Estimates for ideal, clean interfaces

Formula & Method & Remark & Work of separation [J/m²] \\
\hline
Pm-3m Fe4N(110) on F-43m BAs(110) & ML-predicted r2SCAN+rVV10 & this method failed a lab check: work of separation & 2.52 \\
cubic ScSe(100)/cubic ZnSe(110) interface & ML-predicted r2SCAN+rVV10 & this method failed a lab check: work of separation & 0.63 \\
orthorhombic Si$_2$N$_2$O(010)/orthorhombic SrSi$_6$N$_8$(100) interface & ML-predicted r2SCAN+rVV10 & - & 4.91 \\
MoSi2-type TaNi$_2$(001)/tetragonal Ta$_3$B$_2$(100) interface & ML-predicted r2SCAN+rVV10 & - & 5.57 \\
hexagonal Zr(0001)/AuCu3-type TmIn$_3$(111) interface & ML-predicted r2SCAN+rVV10 & - & 2.86 \\
fcc Pt(100)/tetragonal MnIr(110) interface & ML-predicted r2SCAN+rVV10 & - & 5.24 \\
cubic SrMg(100)/tetragonal CoGa$_3$(001) interface & ML-predicted r2SCAN+rVV10 & - & 2.48 \\
cubic Pd$_{13}$Te$_3$(100)/trirutile MgSb$_2$O$_6$(100) interface & ML-predicted r2SCAN+rVV10 & this method failed a lab check: work of separation & 1.42 \\
L21 Co$_2$FeAl(110)/orthorhombic CaZrO$_3$(100) interface & ML-predicted r2SCAN+rVV10 & this method failed a lab check: work of separation & 1.58 \\
orthorhombic Nb$_2$C(100)/Chevrel-phase Mo$_3$Te$_4$(10$\bar{1}$1) interface & ML-predicted r2SCAN+rVV10 & - & 2.32 \\
pyrochlore Bi$_2$Ir$_2$O$_7$(110)/cubic HfO$_2$(110) interface & ML-predicted r2SCAN+rVV10 & this method failed a lab check: work of separation & 3.38 \\
hexagonal TaSi$_2$(10$\bar{1}$1)/trigonal La$_2$O$_2$Se(0001) interface & ML-predicted r2SCAN+rVV10 & this method failed a lab check: work of separation & 1.29 \\
trigonal SrMg$_2$N$_2$(0001)/hexagonal AlN(0001)B interface & ML-predicted r2SCAN+rVV10 & - & 3.3 \\
Cmcm AgCuS(100) on Cmc21 Rb2Se3(110) & ML-predicted r2SCAN+rVV10 & - & 0.57 \\
orthorhombic Ti$_6$Ge$_5$(010)/ferroelectric orthorhombic ZrO$_2$(100) interface & ML-predicted r2SCAN+rVV10 & this method failed a lab check: work of separation & 1.81 \\
rhombohedral BiI$_3$(0001)/cubic BeSe(111)A interface & ML-predicted r2SCAN+rVV10 & - & 0.33 \\